At the ML-r2SCAN level, the (130) surface of K3Y2PuO6 (space group C2/m) (from the bulk band edges) shows an ionization potential of 2.19 eV.
At the ML-HSE06 level, the (010) surface plane of Y6PuI10 (space group P-1) (from the bulk band edges) shows an ionization potential of 3.88 eV.
According to ML-HSE06, the (10-1) surface plane of Ba3ThTe3S2 (space group Pm) (from the bulk band edges) has an ionization potential of 4.93 eV.
At the ML-HSE06 level, the (010) surface of Li2In3Si2As (space group Imm2) (from the bulk band edges) shows an ionization potential of 4.33 eV.
According to ML-r2SCAN+rVV10, the (210) surface plane of C6H9NO4 (space group P2_12_12_1) (from the bulk band edges) has an ionization potential of 6.54 eV.
According to ML-r2SCAN+rVV10, the (100) surface plane of potassium thioarsenite (K3AsS3) (space group P2_13) (from the bulk band edges) has an ionization potential of 4.16 eV.
At the ML-HSE06 level, the (011) surface plane of Rb10Sn3Pb2Cl30 (space group P2_1/c) (from the bulk band edges) shows an ionization potential of 7.69 eV.
According to ML-HSE06, the (210) surface of Sr2TaMoO6 (space group I4/m) (from the bulk band edges) has an ionization potential of 4.00 eV.
According to ML-r2SCAN+rVV10, the (101) surface plane of Te2S5 (space group Pnma) (from the bulk band edges) has an ionization potential of 5.60 eV.
At the ML-r2SCAN+rVV10 level, the (001) surface of Ge4Te3S (space group P2/c) (from the bulk band edges) shows an ionization potential of 4.34 eV.
At the ML-r2SCAN level, the (100) surface plane of Ca2Si5N8 (space group Pmn2_1) (from the bulk band edges) shows an ionization potential of 5.57 eV.
At the ML-HSE06 level, the (10-11) surface plane of Ca2AuO2Cl (space group R-3m) (from the bulk band edges) shows an ionization potential of 6.15 eV.
According to ML-r2SCAN, the (100) surface plane of Na2P2O7 (space group P-1) (from the bulk band edges) has an ionization potential of 7.48 eV.
At the ML-HSE06 level, the (101) surface plane of MgHg2Te3 (space group Imm2) (from the bulk band edges) shows an ionization potential of 5.65 eV.
At the ML-r2SCAN level, the (111) surface plane of Ba2ScFeCo4O11 (space group Pmmm) (from the bulk band edges) shows an ionization potential of 4.72 eV.
According to ML-HSE06, the (10-10) surface plane of Ag3H(SO4)2 (space group P-3m1) (from the bulk band edges) has an ionization potential of 7.59 eV.
According to ML-HSE06, the (001) surface plane of Gd2U2O9 (space group P-1) (from the bulk band edges) has an ionization potential of 7.60 eV.
At the ML-r2SCAN+rVV10 level, the (01-12) surface of Cu3ScSe3 (space group R-3) (from the bulk band edges) shows an ionization potential of 4.95 eV.
According to ML-HSE06, the (100) surface plane of K2MgSnTe4 (space group I-42m) (from the bulk band edges) has an ionization potential of 5.96 eV.
At the ML-r2SCAN level, the (103) surface plane of Mg3Sn2O7 (space group I4/mmm) (from the bulk band edges) shows an ionization potential of 6.55 eV.
At the ML-r2SCAN+rVV10 level, the (010) surface plane of BaMn3S4 (space group Pma2) (from the bulk band edges) shows an ionization potential of 5.56 eV.
At the ML-HSE06 level, the (010) surface of KTaH2SO3 (space group P21) (from the bulk band edges) shows an ionization potential of 6.24 eV.
According to ML-r2SCAN, the (010) surface plane of MoNOF7 (space group P1) (from the bulk band edges) has an ionization potential of 9.69 eV.
At the ML-r2SCAN level, the (100) surface plane of ordered Mg0.4Cd0.6Se (space group Cmc2_1) (from the bulk band edges) shows an ionization potential of 6.28 eV.
At the ML-r2SCAN+rVV10 level, the (001) surface plane of Ba2ZnPN (space group P2_1/m) (from the bulk band edges) shows an ionization potential of 2.05 eV.
According to ML-HSE06, the (010) surface plane of Hf3H12NCrO8P2 (space group P-1) (from the bulk band edges) has an ionization potential of 6.15 eV.
According to ML-r2SCAN, the (001) surface plane of bismuth metasilicate (Bi2SiO5) (space group Cmc2_1) (from the bulk band edges) has an ionization potential of 6.55 eV.
According to ML-HSE06, the (11-1) surface plane of caesium chlorochromate (CsCrO3Cl) (space group P2_1/c) (from the bulk band edges) has an ionization potential of 8.50 eV.
At the ML-r2SCAN+U+rVV10 level, the (110) surface plane of LiFe(SeO3)2 (space group I-42d) (from the bulk band edges) shows an ionization potential of 7.48 eV.
According to ML-r2SCAN, the (10-2) surface plane of LaSc3(AlO3)4 (space group C2/c) (from the bulk band edges) has an ionization potential of 6.94 eV.
According to ML-r2SCAN, the (11-21) surface plane of BaNaSF (space group P-3) (from the bulk band edges) has an ionization potential of 4.58 eV.
At the ML-HSE06 level, the (110) surface plane of zinc pyrovanadate (Zn2V2O7) (space group C2/m) (from the bulk band edges) shows an ionization potential of 8.42 eV.